At the ML-r2SCAN with HSE06 band edges level, TiGa₃ on a CdTe(001) substrate (remark: this method failed a lab check) shows an n-type Schottky barrier height of 0.4 eV.
At the ML-r2SCAN with HSE06 band edges level, AuIn₂ on a 6H-SiC(0001̄) substrate (remark: this method failed a lab check) shows an n-type Schottky barrier height of 2.1 eV.
According to ML-r2SCAN with HSE06 band edges, TiPdGe on a Ge(111) substrate (remark: this method failed a lab check) has an n-type Schottky barrier height of 0.6 eV.
At the ML-r2SCAN with HSE06 band edges level, TiGa3 on H-terminated diamond(110) (remark: this method failed a lab check) shows an n-type Schottky barrier height of 4.9 eV.
At the ML-r2SCAN with HSE06 band edges level, ScRh on a GaN(101̄0) substrate (remark: this method failed a lab check) shows an n-type Schottky barrier height of 0.6 eV.
According to ML-r2SCAN with HSE06 band edges, CuGa₂ on a GaN(101̄0) substrate (remark: this method failed a lab check) has an n-type Schottky barrier height of 1.0 eV.
According to ML-r2SCAN with HSE06 band edges, PdTe2 on diamond(001) (remark: this method failed a lab check) has an n-type Schottky barrier height of 4.1 eV.
According to ML-r2SCAN with HSE06 band edges, HfSn on a Si(110) substrate, with interfacial Te (remark: this method failed a lab check) has an n-type Schottky barrier height of 0.2 eV.
At the ML-r2SCAN with HSE06 band edges level, Hf5Sn3 on AlGaN2(000-1) (remark: this method failed a lab check) shows an n-type Schottky barrier height of 1.8 eV.
At the ML-r2SCAN with HSE06 band edges level, AuPb₂ on a Si(001) substrate, with interfacial Pt (remark: this method failed a lab check) shows an n-type Schottky barrier height of 0.7 eV.
According to ML-r2SCAN with HSE06 band edges, TiPt₈ on a GaN(101̄0) substrate (remark: this method failed a lab check) has an n-type Schottky barrier height of 1.1 eV.
According to ML-r2SCAN with HSE06 band edges, TaAl₃ on a CdS(0001) substrate (remark: this method failed a lab check) has an n-type Schottky barrier height of -0.2 eV.
According to ML-r2SCAN with HSE06 band edges, Mo₃Ga on a Cd₂SeTe(001) substrate (remark: this method failed a lab check) has an n-type Schottky barrier height of 0.1 eV.
At the ML-r2SCAN with HSE06 band edges level, ScCu on Ge(001) (remark: this method failed a lab check) shows an n-type Schottky barrier height of 0.2 eV.
At the ML-r2SCAN with HSE06 band edges level, MgIn on a Si(001) substrate (remark: this method failed a lab check) shows an n-type Schottky barrier height of 0.4 eV.
At the ML-r2SCAN with HSE06 band edges level, Nb₄N₅ on a ZnO(0001̄) substrate (remark: this method failed a lab check) shows an n-type Schottky barrier height of 0.2 eV.
According to ML-r2SCAN with HSE06 band edges, Sc₃CoC₄ on a diamond(001) substrate (remark: this method failed a lab check) has an n-type Schottky barrier height of 4.0 eV.
According to ML-r2SCAN with HSE06 band edges, Pt₇Cu on a GaAs(001) substrate (remark: this method failed a lab check) has an n-type Schottky barrier height of 0.7 eV.
According to ML-r2SCAN with HSE06 band edges, ZrZn on a CdTe(001) substrate (remark: this method failed a lab check) has an n-type Schottky barrier height of 0.4 eV.
According to ML-r2SCAN with HSE06 band edges, YIn on a Si(111) substrate, with interfacial Te (remark: this method failed a lab check) has an n-type Schottky barrier height of 0.3 eV.
According to ML-r2SCAN with HSE06 band edges, TiRe on α-Ga2O3(0001) (remark: this method failed a lab check) has an n-type Schottky barrier height of 0.1 eV.
According to ML-r2SCAN with HSE06 band edges, TaRh₃ on an InAs(001) substrate (remark: this method failed a lab check) has an n-type Schottky barrier height of -0.3 eV.
At the ML-r2SCAN with HSE06 band edges level, BeAu on a F-terminated diamond(111) substrate (remark: this method failed a lab check) shows an n-type Schottky barrier height of 0.6 eV.
At the ML-r2SCAN with HSE06 band edges level, ZrGe on a 6H-SiC(0001̄) substrate (remark: this method failed a lab check) shows an n-type Schottky barrier height of 1.0 eV.